Output of a DFT surrogate for real and hypothetical materials.

We ran ML-r2SCAN on the MoMn2Ge(102) surface in P4_2/mmc and found that its work function is 4.19 eV.
When the TiS2/single-layer WSe2 junction is calculated with ML-r²SCAN+rVV10 with HSE06 band edges (remark: this method failed a lab check), the electron barrier is 1.91 eV.
We ran ML-r2SCAN on Ba3Al2Si3BO12F3 in P-1 and found that its hole mass is 10.1 m_e.
We ran ML-r²SCAN+rVV10 with HSE06 band edges on a monoclinic V2O5(001)/hexagonal ZnS(10-10) heterostructure and found that its valence offset (film less substrate) is -2.02 eV.
When La2Zr2Al3Zn3Ge2 in Cm is calculated with ML-r2SCAN, the formation energy is -0.59 eV per atom.
We ran ML-r²SCAN with HSE06 band edges on Hf3Si2 deposited on c-BN(001) (remark: this method failed a lab check) and found that its electron barrier is 3.05 eV.
We ran ML-r2SCAN on a dilute S solute in Pt in Fm-3m and found that its heat of solution from its element is 1.76 eV.
When amorphous Ge17Si7Ga5Se71 is calculated with ML-HSE06 (remark: a learned potential made the glass), the predicted gap without tail states is 2.34 eV.